Estimated by a model fitted to DFT

ML-estimated HSE06 run on m-zirconia, complex formed by a nitrogen interstitial and a vanadium interstitial (remark: shallow levels aren't counted) finished: transition level below conduction band (+5/+4) = 4.01 eV
ML-predicted HSE06 run on α-Al2O3 (R-3c), Be on Al's site next to Fe on Al's site (remark: shallow levels aren't counted) finished: transition level above valence band (-2/-3) = 7.97 eV
ML-predicted HSE06 run on rutile titanium dioxide (P4_2/mnm), complex formed by a substitutional hafnium impurity at the titanium site and a vanadium interstitial finished: binding energy (positive if they attract) (Hf_Ti(0) + vanadium_i(+1) → Hf_Ti–vanadium_i(+1)) = 0.06 eV
estimated HSE06 run on polar orthorhombic hafnium oxide, nitrogen–vacancy pair moving on the oxygen sublattice, -1 charge state finished: migration barrier = 2.71 eV
ML-predicted HSE06 run on rock salt magnesium oxide, silver hopping between interstitial positions, +2 charge state finished: migration barrier = 1.19 eV
ML-HSE06 run on zinc blende gallium arsenide, Hf_{Ga}-H_{i} complex finished: binding energy (positive if they attract) (Hf_Ga(+1) + H_i(+1) → Hf_Ga–H_i(+2)) = -0.2 eV
ML-HSE06 run on β-Ga2O3 (C2/m), Ti on Ga's site next to W on Ga's site finished: binding energy (positive if they attract) (Fermi level at the host's own trapped hole's level) = -0.96 eV
ML-HSE06 run on 4H-silicon carbide (P6_3mc), Lu_{Si}-Mn_{i} complex finished: binding energy (positive if they attract) (Lu_Si(-1) + Mn_i(0) → Lu_Si–Mn_i(-1)) = 0.56 eV
surrogate HSE06 run on tungstenite (tungsten disulfide) (P6_3/mmc), Mg_{W}-Vac_{S} complex finished: binding energy (positive if they attract) (Fermi level at mid-gap) = 0.87 eV
ML-predicted HSE06 run on diamond cubic silicon (Fd-3m), Pt_{Si}-Fe_{i} complex finished: binding energy (positive if they attract) (Pt_Si(0) + Fe_i(0) → Pt_Si–Fe_i(0)) = 0.99 eV
ML-predicted r2SCAN run on ZnO (P63mc), In migration by the interstitial mechanism, wurtzite, charge +1 finished: migration barrier = 0.67 eV
surrogate HSE06 run on ceria (CeO2) (Fm-3m), Cl on O's site next to Cl on O's site finished: binding energy (positive if they attract) (between neutral defects) = 0.24 eV